# Output of a DFT surrogate for known or invented materials (not first-principles results)

When glassy In0.59Sn0.22Nb0.19O1.8 is calculated with ML-r²SCAN+rVV10 (remark: a learned potential made the glass), the mass density is 6.40 g/cc. We ran ML-r²SCAN+rVV10 on glassy Y0.55Nb0.25La0.2O1.75 (remark: a learned potential made the glass) and found that its mass density is 5.40 g/cc. We ran ML-r²SCAN+rVV10 on glassy Si0.67Zn0.33O1.67 (remark: a learned potential made the glass) and found that its mass density is 2.98 g/cc. When glassy As0.08Sb0.05Se0.87 is calculated with ML-r²SCAN+rVV10 (remark: a learned potential made the glass), the mass density is 4.37 g/cc. When glassy Te0.78Mg0.22O1.78 is calculated with ML-r²SCAN+rVV10 (remark: a learned potential made the glass), the mass density is 5.23 g/cc. We ran ML-r²SCAN+rVV10 on glassy B0.75Zn0.25O1.375 (remark: a learned potential made the glass) and found that its mass density is 2.81 g/cc. We ran ML-r²SCAN+rVV10 on glassy Ta0.58Pb0.23Si0.19O2.06 (remark: a learned potential made the glass) and found that its mass density is 6.85 g/cc. When glassy Al0.8Ga0.2O1.5 is calculated with ML-r²SCAN+rVV10 (remark: a learned potential made the glass), the mass density is 3.61 g/cc. We ran ML-r²SCAN+rVV10 on glassy Ge0.49Si0.13Te0.38 (remark: a learned potential made the glass) and found that its mass density is 5.08 g/cc. When glassy Sn0.55Ga0.29Zn0.16O1.695 is calculated with ML-r²SCAN+rVV10 (remark: a learned potential made the glass), the mass density is 6.18 g/cc. We ran ML-r²SCAN+rVV10 on glassy Al0.4Si0.3Ta0.17Zr0.13O1.885 (remark: a learned potential made the glass) and found that its mass density is 4.10 g/cc. We ran ML-r²SCAN+rVV10 on glassy Hf0.41Y0.35Al0.24O1.705 (remark: a learned potential made the glass) and found that its mass density is 6.73 g/cc.